Estimates, from a fitted model

For each compound: ML-estimated band gap [eV]; ML-estimated heat of formation [eV/atom]
V4Al2O13 = 2.82, -2.62
NaYSe0.2Te3.8O10 (P42/nbc, no. 133) = 3.85, -1.72
SnAg2EuS4 = 1.87, -0.89
Eu3Cu0.2Fe0.8O5 = 1.79, -2.96
Ga2GePbS6 = 2.50, -0.69
V2CuNa3Se12 = 1.07, -0.64
Al1.02In1.96Ga0.9894Si0.0306As4 = 1.20, -0.38
VNaTeO6 = 2.49, -1.82
Mg0.1Sr0.9Ga2Te4 = 1.11, -0.83
Cu2Sc2GeSe6 = 1.09, -1.02
CuSF = 1.75, -0.91
BrNb3(BiO3)4 = 2.85, -2.06
KCu0.02Li2.98B4O8 = 5.03, -2.61
ZrAsSe3 = 1.11, -0.96
TiBi0.1Sb0.9Ir = 1.81, -0.82
MnCa2S6Ge = 2.36, -1.35
Gd12CO20 = 5.55, -3.62
BaCu2Ge0.53Sn0.47Se4 = 1.65, -0.84
InLu3O6 = 4.57, -3.40
Pd3Rb2S4 = 1.66, -0.80
Cu2Al6Te4O21 = 3.08, -2.18
ScTl2P2O7 = 4.20, -2.51
Cs2Pt0.9Pd0.1Cl6 = 2.02, -1.46
Hg3Te2Cl1.2I0.8 = 2.36, -0.42